- YIr on Cd2SeTe(001): ML-r2SCAN with HSE06 band edges (remark: this method failed a lab check) φBn -0.2 eV
- ZrGa2 on AlGaAs2(110): ML-r2SCAN with HSE06 band edges (remark: this method failed a lab check) φBn 0.8 eV
- La3Sn7 on SiGe(110): ML-r2SCAN with HSE06 band edges (remark: this method failed a lab check) φBn 0.8 eV
- interface between V3Ir and zinc sulfide (110): ML-r2SCAN with HSE06 band edges (remark: this method failed a lab check) φBn 1.2 eV
- interface between pentamagnesium digallide and AlGaAs2 (001): ML-r2SCAN with HSE06 band edges (remark: this method failed a lab check) φBn 0.8 eV
- interface between AuPb2 and SiGe (110): ML-r2SCAN with HSE06 band edges (remark: this method failed a lab check) φBn 0.8 eV
- interface between HfRh3 and zinc oxide (0001): ML-r2SCAN with HSE06 band edges (remark: this method failed a lab check) φBn -0.6 eV
- interface between Er5Si3 and silicon (111), with segregated H: ML-r2SCAN with HSE06 band edges (remark: this method failed a lab check; 4f levels left out) φBn 0.3 eV
- interface between VPt3 and InGaAs2 (001): ML-r2SCAN with HSE06 band edges (remark: this method failed a lab check) φBn 0.0 eV
- interface between Pt2Sn3 and 3C-SiC (100): ML-r2SCAN with HSE06 band edges (remark: this method failed a lab check) φBn 0.7 eV
- interface between HfRu and cadmium sulfide (000-1): ML-r2SCAN with HSE06 band edges (remark: this method failed a lab check) φBn 0.4 eV
- interface between lutetium monosilicide and zinc oxide (10-10): ML-r2SCAN with HSE06 band edges (remark: this method failed a lab check) φBn -0.3 eV
- CaAg on GaN(10-10): ML-r2SCAN with HSE06 band edges (remark: this method failed a lab check) φBn 1.1 eV
- interface between AuZn and Ga2AsP (001): ML-r2SCAN with HSE06 band edges (remark: this method failed a lab check) φBn 1.3 eV
- interface between NbCrN and silicon (111), with segregated Al: ML-r2SCAN with HSE06 band edges (remark: this method failed a lab check) φBn 0.5 eV
- interface between PdGa5 and gallium arsenide (100): ML-r2SCAN with HSE06 band edges (remark: this method failed a lab check) φBn 0.7 eV
- interface between Y5Ge3 and AlGaAs2 (110): ML-r2SCAN with HSE06 band edges (remark: this method failed a lab check) φBn 0.7 eV
- interface between PtSn2 and Ga2AsP (110): ML-r2SCAN with HSE06 band edges (remark: this method failed a lab check) φBn 1.2 eV
- interface between niobium dihydride and gallium nitride (000-1): ML-r2SCAN with HSE06 band edges (remark: this method failed a lab check) φBn 1.1 eV
- interface between TaV2 and SiGe (110): ML-r2SCAN with HSE06 band edges (remark: this method failed a lab check) φBn 0.6 eV
- interface between lanthanum monosulfide and AlGaN2 (000-1): ML-r2SCAN with HSE06 band edges (remark: this method failed a lab check) φBn 2.3 eV
- interface between AgZn and AlGaN2 (000-1): ML-r2SCAN with HSE06 band edges (remark: this method failed a lab check) φBn 2.7 eV
- interface between ZrMo2 and InGaP2 (001): ML-r2SCAN with HSE06 band edges (remark: this method failed a lab check) φBn 0.7 eV
- interface between dimolybdenum nitride and boron arsenide (110): ML-r2SCAN with HSE06 band edges (remark: this method failed a lab check) φBn 1.5 eV